Learned estimates of DFT results for possibly hypothetical materials

ML-r2SCAN+rVV10 run on Y4IrTe2S (space group #10) finished: rms Fermi velocity = 3.56 ×10⁵ m/s